Within ML-DFT (r2SCAN), a VH2/AlSb(001) Schottky contact is found to have an interface energy of 1.06 J/m².

a Pt3Te4/β-Ga2O3(001) Schottky contact was studied in ML-DFT (r2SCAN), where its interface energy equals 1.48 J/m².

Fe3Si on ZnO(000-1) was studied in ML-DFT (r2SCAN), where its interface energy equals 1.15 J/m².

Within ML-DFT (r2SCAN), a Nb3Ga/Ge(111) Schottky contact is found to have an interface energy of 0.39 J/m².

a ZrRh3/InP(001) Schottky contact was studied in ML-DFT (r2SCAN), where its interface energy equals -0.33 J/m².

Within ML-DFT (r2SCAN), a Zr5Pb3/H-terminated diamond(001) Schottky contact is found to have an interface energy of 1.13 J/m².

Within ML-DFT (r2SCAN), an YAg/InGaP2(110) Schottky contact is found to have an interface energy of -1.62 J/m².

a CuS2/InAlAs2(001) Schottky contact was studied in ML-DFT (r2SCAN), where its interface energy equals -0.20 J/m².

Within ML-DFT (r2SCAN), a MoNi3/Si(001) Schottky contact is found to have an interface energy of -0.30 J/m².

Within ML-DFT (r2SCAN), a MoNi4/GaN(0001) Schottky contact is found to have an interface energy of 2.07 J/m².

Within ML-DFT (r2SCAN), an YSb/Ge(110) Schottky contact is found to have an interface energy of 0.60 J/m².

Within ML-DFT (r2SCAN), a TaSi2/β-Ga2O3(100) Schottky contact is found to have an interface energy of 1.13 J/m².

CuS on GaP(001) was studied in ML-DFT (r2SCAN), where its interface energy equals 0.43 J/m².

Within ML-DFT (r2SCAN), a Ti5Ge3/CdS(10-10) Schottky contact is found to have an interface energy of -0.16 J/m².

Within ML-DFT (r2SCAN), a Ta3B4/Ga2AsP(110) Schottky contact is found to have an interface energy of 1.60 J/m².

Within ML-DFT (r2SCAN), an YSb/AlN(0001) Schottky contact is found to have an interface energy of 1.56 J/m².